Approximate values from a learned model for known or invented materials.

We ran ML-HSE06 on a learned potential's paths on Sr diffusion via vacancies in orthorhombic SrNiO₂ [Cmcm, No. 63] (ion charge: 2, path: the easiest) and found that its migration barrier is 1.41 eV. We ran ML-r2SCAN with HSE06 band edges on substitutional Au on the As site (AuAs) in orthorhombic Cs₂GeAs₂ [Ibam, No. 72] (remark: further charges may be stable) and found that its charge-state transition level (0/−) referenced to the VBM is 1.12 eV.